Q: What does ML-r2SCAN+rVV10 give for cubic Ni3CoSe4 [P-43m, #215]?
A: The predicted band gap is 0.0 eV.

Q: What does ML-r2SCAN+rVV10 with HSE06 band edges give for C incorporated on the S sublattice in monoclinic InSiS3 [C2/m, #12] (remark: further charges may be stable)?
A: The transition level above valence band (0/-1) is 0.9 eV.

Task: estimate the ML-r²SCAN result for orthorhombic YFeGeO5 [Pbam, #55].
Answer: formation energy -2.5 eV per atom

Q: What does ML-r2SCAN+rVV10 with HSE06 band edges give for rhombohedral RbLuO2 (0001) contacted by tetragonal MnPd (001) (remark: this method failed a lab check)?
A: The electron barrier is 4.4 eV.

Q: What does ML-r²SCAN give for Ca3Hf3Ge4Sb6Se6 [Cm]?
A: The phonon-limited resistivity at 300 K is 42 μΩ cm.

Task: estimate the ML-r2SCAN with HSE06 band edges result for NbIr on AlGaN2(0001) (remark: this method failed a lab check).
Answer: electron barrier 1.8 eV

Task: estimate the ML-RPBE result for the (30-32) face of hexagonal Co5Ge3 [P-62m, #189].
Answer: adsorption energy of COOH by RPBE -0.9 eV

Task: estimate the ML-r2SCAN+rVV10 result for the (001) face of orthorhombic BaNSe [Pnna, #52].
Answer: surface energy 0.3 J/m²